Neural-network predictions for known or invented materials.

ML-DFT (PBEsol) run on orthorhombic BaSi2Ge (space group #59) finished: room-temperature resistivity = 30 μΩ-cm